Estimates, from a fitted model

# ML-estimated band gap [electron volts]; ML-estimated thermal conductivity [W/mK]
K<sub>19</sub>Sn<sub>4</sub>Hg<sub>7</sub>H<sub>19</sub>S<sub>19</sub>N<sub>4</sub> (Cmcm) 2.43 0.61
Sc<sub>0.88</sub>Al<sub>0.12</sub>N 1.57 8.1
K<sub>4</sub>ZnCl<sub>6</sub> (R-3c) 6.51 0.94
WS<sub>1.9</sub>Se<sub>0.1</sub> 2.03 70
Li<sub>1.88</sub>K<sub>0.12</sub>NiO<sub>2</sub> 2.36 5.2
Al<sub>0.2162</sub>Ga<sub>0.0138</sub>In<sub>0.02</sub>La<sub>0.75</sub>N 2.18 2.29
Bi5I0.9Cl0.1O7 2.74 0.87
Ca0.25Mg0.75CO2 (Pna21) 5.15 4.27